Formula & Space group & System & Method & Remark & Result \\
\hline
InAlP2 & P-4m2 & Pd on In's site & an ML model of the study of a defect (r2SCAN, against HSE06's band edges) & further charges may be stable & energy of formation of the defect with the Fermi energy at the gap centre, in the growth limit that favours it 2.25 eV \\
AgCd2AlS4 & I-42m & cadmium-on-silver antisite (Cd_Ag), optimal growth conditions for forming the defect & ML-r2SCAN with HSE06 band edges & further charges may be stable & defect formation energy E^f for a mid-gap Fermi level -0.04 eV \\
Dy2HgS4 & Pnma & sulfur-on-mercury antisite (S_Hg), optimal growth conditions for forming the defect & ML-r2SCAN with HSE06 band edges & further charges may be stable & defect formation energy E^f for a mid-gap Fermi level 1.25 eV \\
Ag2ZnSiS4 & Pmn2_1 & sulfur-site fluorine (F_S), optimal growth conditions for forming the defect & ML-r2SCAN with HSE06 band edges & further charges may be stable & defect formation energy E^f for a mid-gap Fermi level 1.36 eV \\
ErOF & P21/c & interstitial K & an ML model of the study of a defect (r2SCAN, against HSE06's band edges, with one trapped carrier's self-interaction removed) & further charges may be stable & energy of formation of the defect with the Fermi energy at the gap centre, in the growth limit that favours it 2.60 eV \\
BiIn2Se4 & P4/nnc & P on Se's site, in the growth that favours it most & ML-r2SCAN+rVV10 with HSE06 band edges & further charges may be stable & defect formation energy E^f for a mid-gap Fermi level 0.75 eV \\
zinc diphosphide & P2_1/c & phosphorus-site germanium (Ge_P) & an ML model of the study of a defect (r2SCAN, against HSE06's band edges) & further charges may be stable & energy of formation of the defect with the Fermi energy at the gap centre, in the growth limit that favours it 0.95 eV \\
Li2ThSb2 & P-3m1 & antimony-site arsenic (As_Sb), optimal growth conditions for forming the defect & ML-r2SCAN with HSE06 band edges & further charges may be stable & defect formation energy E^f for a mid-gap Fermi level 0.09 eV \\
lanthanum gallium garnet & Ia-3d & oxygen-site nitrogen (N_O) & an ML model of the study of a defect (r2SCAN, against HSE06's band edges) & further charges may be stable & energy of formation of the defect with the Fermi energy at the gap centre, in the growth limit that favours it 2.41 eV \\
ordered Ba0.5Ca0.5CO3 & P321 & calcium-site thulium (Tm_Ca), optimal growth conditions for forming the defect & ML-r2SCAN with HSE06 band edges & further charges may be stable & defect formation energy E^f for a mid-gap Fermi level 0.36 eV \\
niobium pentoxide & P2_12_12 & niobium self-interstitial (Nb_i), optimal growth conditions for forming the defect & ML-r2SCAN with HSE06 band edges & further charges may be stable & defect formation energy E^f for a mid-gap Fermi level -2.70 eV \\
V2O3(SeO3)2 & P2_1/c & vanadium-site niobium (Nb_V), optimal growth conditions for forming the defect & ML-r2SCAN+rVV10 with HSE06 band edges & further charges may be stable & defect formation energy E^f for a mid-gap Fermi level 0.72 eV \\
BaP3 & C2/m & phosphorus-site iodine (I_P), optimal growth conditions for forming the defect & ML-r2SCAN+rVV10 with HSE06 band edges & further charges may be stable & defect formation energy E^f for a mid-gap Fermi level 2.20 eV \\
ordered Mg0.5Zn0.5GeAs2 & I-4 & zinc-site chromium (Cr_Zn), optimal growth conditions for forming the defect & ML-r2SCAN with HSE06 band edges & further charges may be stable & defect formation energy E^f for a mid-gap Fermi level 0.96 eV \\
LaGdO3 & Pnma & interstitial Gd, in the growth that favours it most & ML-r2SCAN with HSE06 band edges & further charges may be stable & defect formation energy E^f for a mid-gap Fermi level 1.82 eV \\
ordered Mg$_{0.25}$Cd$_{0.75}$Te & P-43m & gold incorporated on the tellurium sublattice & an ML model of the study of a defect (r2SCAN+rVV10, against HSE06's band edges, with one trapped carrier's self-interaction removed) & further charges may be stable & energy of formation of the defect with the Fermi energy at the gap centre, in the growth limit that favours it 2.00 eV \\
Cu2CdSiSe4 & Pmn2_1 & copper-on-cadmium antisite (Cu_Cd), optimal growth conditions for forming the defect & ML-r2SCAN with HSE06 band edges & further charges may be stable & defect formation energy E^f for a mid-gap Fermi level 0.04 eV \\
MgInTiS4 & Imma & S vacancy, in the growth that favours it most & ML-r2SCAN with HSE06 band edges & further charges may be stable & defect formation energy E^f for a mid-gap Fermi level 1.38 eV \\
(NH4)3CsSn4Cl12 & P1 & S on Cl's site & an ML model of the study of a defect (r2SCAN+rVV10, against HSE06's band edges, with one trapped carrier's self-interaction removed) & further charges may be stable & energy of formation of the defect with the Fermi energy at the gap centre, in the growth limit that favours it 0.37 eV \\
BeCdSi2As4 & I-4 & cadmium-site yttrium (Y_Cd) & an ML model of the study of a defect (r2SCAN, against HSE06's band edges) & further charges may be stable & energy of formation of the defect with the Fermi energy at the gap centre, in the growth limit that favours it 2.42 eV \\
LiVOsGe & F-43m & vanadium vacancy (Vac_V), optimal growth conditions for forming the defect & ML-r2SCAN+rVV10 with HSE06 band edges & further charges may be stable & defect formation energy E^f for a mid-gap Fermi level 1.47 eV \\
AgIn3P2Se2 & P-4m2 & phosphorus-site sulfur (S_P), optimal growth conditions for forming the defect & ML-r2SCAN+rVV10 with HSE06 band edges & further charges may be stable & defect formation energy E^f for a mid-gap Fermi level 0.28 eV \\
Cu2MgSnTe4 & I-42m & magnesium-on-tin antisite (Mg_Sn), optimal growth conditions for forming the defect & ML-r2SCAN+rVV10 with HSE06 band edges & further charges may be stable & defect formation energy E^f for a mid-gap Fermi level 1.01 eV \\
Cs2CdSnSe3S & Cm & nitrogen interstitial (N_i) & an ML model of the study of a defect (r2SCAN+rVV10, against HSE06's band edges) & further charges may be stable & energy of formation of the defect with the Fermi energy at the gap centre, in the growth limit that favours it 3.87 eV \\